Values estimated by a neural network for real and hypothetical materials (not simulated directly).

According to ML-r²SCAN, a single yttrium impurity atom in bcc Nb has a solution energy relative to the elemental solute of 1.49 eV.
At the ML model of a dielectric-dependent hybrid + SOC level, a β-AlGaO3/β-AlxIn1−xGaO3 (x = 0.5) heterostructure (substrate: β-Al0.5Ga1.5O3(−201)) (remark: this method failed a lab check) shows a conduction band discontinuity ΔEc (positive if higher in the second layer) of -0.84 eV.
According to ML-r²SCAN, Pd1 Ta1 V3 Zn3 (space group Pm-3) has a shear modulus of elasticity of 72 GPa.
According to ML-RPBE, the Cu1 Ru1 Sc6 (116) surface (space group I4/mmm) has an adsorption energy of atomic hydrogen at the GGA-RPBE level of -0.98 eV.